Learned estimates of DFT results for materials that may not exist (not calculations).

ML-r²SCAN + SOC run on Sr6SeS5 in No. 12 finished: valence-band spin-splitting energy = 0.00 meV
ML-r²SCAN + SOC run on AsO5F in No. 9 finished: valence-band spin-splitting energy = 0.05 meV
ML-r²SCAN + SOC run on LiMgCsS2 in No. 67 finished: valence-band spin-splitting energy = 0.00 meV
ML-r²SCAN + SOC run on TiSb2O8H2 in No. 36 finished: valence-band spin-splitting energy = 0.03 meV
ML-r²SCAN + SOC run on DyKS2 in No. 194 finished: valence-band spin-splitting energy = 0.00 meV
ML-r²SCAN + SOC run on RbLaSiS4 in Pnma finished: valence-band spin-splitting energy = 0.00 meV
ML-r²SCAN + SOC run on MgCuSbSe3 in No. 22 finished: valence-band spin-splitting energy = 18.60 meV
ML-r²SCAN + SOC run on Cs2Mg3Br8 in C2/m finished: valence-band spin-splitting energy = 0.00 meV
ML-r²SCAN + SOC run on lutetium disilicate (Lu2Si2O7) in No. 96 finished: valence-band spin-splitting energy = 5.54 meV
ML-r²SCAN + SOC run on Ga2Cd3S6 in No. 2 finished: valence-band spin-splitting energy = 0.00 meV
ML-r²SCAN + SOC run on CsNaLaYSe4 in R-3m finished: valence-band spin-splitting energy = 0.00 meV
ML-r²SCAN + SOC run on B15H15Br5O4 in No. 2 finished: valence-band spin-splitting energy = 0.00 meV